Estimates, from a fitted model

Columns: ML-estimated thermal conductivity [W/(m K)]; ML-estimated point of fusion [K]; ML-estimated enthalpy of formation ΔH_f [eV/atom]; ML-estimated bulk modulus K [GPa]
SnS3 (P-421m) 2.68 870 -0.46 27.4
Nd2Mn3As4S12 0.95 1100 -0.94 47.1
Co(MoSe2)2 2.29 1300 -0.56 75
Zr1.008B0.112Ir0.98Sb0.9 4.98 2100 -0.97 167
LaOPSe2 (P4/nmm) 1.88 1200 -1.84 47.4
Ge0.6Sn0.4 8.9 760 0.02 63
BaZn2N2 3.63 1500 -0.46 90
In7GaAs8 8.3 1200 -0.30 60
SnI 0.77 580 -0.37 19.8
Cd0.4Mn0.6Te 1.63 1200 -0.48 36.8
LiEuBi 2.11 1400 -0.94 32.2
Sr3Sb2 1.31 1700 -1.14 34.6
NaPt2(AsO4)3 (R-3c, rhombohedral) 5.2 1100 -1.21 73
Ca3Si2Ag6Ge3Se16 0.369 1100 -0.70 42.8
O20Sb12Si (I23, cubic) 1.34 1000 -1.59 48.7
SrAg2GeSe4 0.51 1100 -0.77 40.6